# Properties predicted by machine learning for real and hypothetical materials

ML-r²SCAN+rVV10 gives monoclinic AsMnTiH7 (space group Pm, #6) a largest site-resolved magnetic moment of 3.66 Bohr magnetons.

ML-DFT-r2SCAN predicts that tetragonal Mn5Be2F (space group I4/mcm, #140) has a largest site-resolved magnetic moment of 3.64 Bohr magnetons.

ML-DFT-r2SCAN predicts that hexagonal Hf2Ni6B (space group P-62c, #190) has a largest site-resolved magnetic moment of 0.189 Bohr magnetons.

ML-DFT-r2SCAN predicts that Ru5Fe3 (space group Pn-3m) has a largest site-resolved magnetic moment of 3.10 Bohr magnetons.

ML-DFT-r2SCAN gives tetragonal SrCo2Sn2 (space group P4/nmm, #129) a largest site-resolved magnetic moment of 1.81 Bohr magnetons.

ML-DFT-r2SCAN gives U4Os7Pt6 (space group Im-3m) a largest site-resolved magnetic moment of 1.50 Bohr magnetons.

ML-DFT-HSE06 gives La7Cu16AuO32 (space group P1) a largest site-resolved magnetic moment of 0.67 Bohr magnetons.

ML-DFT-r2SCAN gives Ti5Ni2Pd4 (space group Pbam) a largest site-resolved magnetic moment of 0.56 Bohr magnetons.

ML-r²SCAN+U predicts that monoclinic Be3Cu9SeS3O24 (space group P21, #4) has a largest site-resolved magnetic moment of 0.71 Bohr magnetons.

ML-DFT-r2SCAN predicts that YFe6Co6B6 (space group R-3m) has a largest site-resolved magnetic moment of 2.28 Bohr magnetons.

ML-DFT-r2SCAN gives triclinic MgMn2GaO6 (space group P1, #1) a largest site-resolved magnetic moment of 3.25 Bohr magnetons.

ML-r²SCAN+rVV10 gives K6MnS4 (space group P63mc) a largest site-resolved magnetic moment of 4.2 Bohr magnetons.